A fitted model's guesses for materials that may not exist (not simulated directly).

| formula | symmetry | method | average electron effective mass [m0] |
|---|---|---|---|
| Ca$_2$ISb | R-3m | ML-r2SCAN+rVV10 | 0.43 |
| RaPb3O4 | P-62c | ML-r²SCAN | 0.45 |
| Ba$_4$Br$_4$Ge | C2/m | ML-r2SCAN+rVV10 | 0.52 |
| Ge$_2$I$_6$Sn | Fdd2 | ML-r2SCAN+rVV10 | 0.47 |